Estimates, from a fitted model

Table. ML-estimated formation enthalpy [eV per atom].
PuGe3, -0.48
U2SiLi4O10, -3.00
NpI4, -1.12
PuIn2, -0.49
Th2Zr3, -0.09
HfUO5, -3.45
ThTe2 (Fm-3m), -1.40
Yb6UO12, -3.70
NpAl13, -0.14
BaPuS3 (Pnma), -2.15
Cl4Pu, -2.01
AmAs, -1.46
Am2Se3, -1.98
Th5Co3, -0.24
U2SiK4O10, -2.96
UBr2O8, -0.95